Estimates from a network trained on simulations for materials that may not exist:

| crystal | theory | remark | W_sep [J m⁻²] |
|---|---|---|---|
| P6/mmm NbAu2(10-10) on F-43m ZnTe(100) | ML-r2SCAN+rVV10 | this method failed a lab check | 2.1 |